# Machine-learning estimates for known or invented materials (not simulated directly)

We ran ML-r2SCAN on Mg3Ti/amorphous Al2O3 (remark: a learned potential made the glass; this method failed a lab check) and found that its effective metal work function is 3.39 eV.
We ran ML-r2SCAN on amorphous Ni85Hf9Mo6 (remark: a learned potential made the glass; the modulus is about 15% above a fully relaxed glass's) and found that its Young's modulus of elasticity is 131 GPa.
When the Cr(110)/ZnO(11−20) (wurtzite type) interface is calculated with ML-r2SCAN+rVV10 with HSE06 band edges, the electron barrier height is -0.31 eV.
We ran ML-r2SCAN with HSE06 band edges on a Ge self-interstitial (Ge_i) in orthorhombic ordered Ge0.25Si0.75O2 [No. 71] (remark: further charges may be stable) and found that its (+/0) donor level above the valence band is 4.45 eV.
We ran ML-r2SCAN+rVV10 on triclinic ordered Na0.25Li0.75NbN2 [No. 2] and found that its predicted E_gap is 1.45 eV.
When amorphous Si75Te25 oxide is calculated with ML-r2SCAN+rVV10 (remark: a learned potential made the glass), the dens. is 3.17 g/cm^3.
We ran ML-r2SCAN+rVV10 on Cu3TaS4(110) (P-43m) with a Ti2AlC(0001) (P6_3/mmc) overlayer, coincidence cell 2 (remark: this method failed a lab check) and found that its work of separation W_sep is 3.05 J/m2.
When tetragonal Ac7Cu23Ni [No. 115] is calculated with ML-r2SCAN+rVV10, the ΔE_f is -0.08 eV per atom.
We ran ML-r2SCAN+rVV10 on rhombohedral K3Na3CdAgCl9 [No. 166] and found that its predicted E_gap is 3.41 eV.
When the (001) surface of MnTaO4 [P-1] is calculated with ML-r2SCAN, the surface formation energy is 0.87 J/m2.
We ran ML-r2SCAN on rhombohedral Cd8ZnIr7F48 [No. 148] and found that its K_0 is 24.8 GPa.
When a neutral vacancy on the O sublattice (V_O) in orthorhombic ordered BaZr0.4Ti0.6O3 [No. 25] (O-rich) is calculated with ML-r2SCAN+U, the E_f is 5.35 eV.
We ran ML-r2SCAN on the (101) surface of orthorhombic Y3Zn8 [No. 71] and found that its surface formation energy is 1.25 J/m2.
We ran ML-r2SCAN+rVV10 on Cd(0001) on Mo-ended MoB2(0001) (rhombohedral MoB2 structure) (remark: this method failed a lab check) and found that its work of separation W_sep is 2.80 J/m2.
We ran ML-r2SCAN on the (100) surface of tetragonal CaZn9Al2 [No. 141] and found that its surface formation energy is 0.92 J/m2.
When tetragonal RaTl [No. 87] is calculated with ML-r2SCAN, the K_0 is 19.6 GPa.
We ran ML-RPBE on the (122) surface of triclinic Na3CuNb2Sb2S12 [No. 2] and found that its CH3 adsorption energy using the revised PBE functional of Hammer, Hansen and Nørskov is 0.78 eV.
When tetragonal CsBa2Ta3O10 [No. 123] is calculated with ML-HSE06, the predicted E_gap is 3.35 eV.
When the (010) surface of monoclinic Sr3P2F [No. 15] is calculated with ML-RPBE, the ΔE_O (RPBE) is -0.49 eV.
We ran ML-r2SCAN+rVV10 with HSE06 band edges on Mg(0001) on YAlO3(100) (orthorhombic perovskite structure) and found that its electron barrier height is 2.41 eV.
When Na2BaScInO2N2 [P2/m] is calculated with ML-LDA, the ΔE_f is -1.57 eV per atom.
When amorphous As95Y5 oxide is calculated with ML-r2SCAN (remark: a learned potential made the glass), the predicted E_g (with band tails) is 3.24 eV.
When the (010) surface of monoclinic AlAsO4 (aluminum orthoarsenate) [No. 13] is calculated with ML-r2SCAN, the surface formation energy is 1.18 J/m2.
We ran ML-r2SCAN on YCo12B6 [R-3m] and found that its G-modulus is 120 GPa.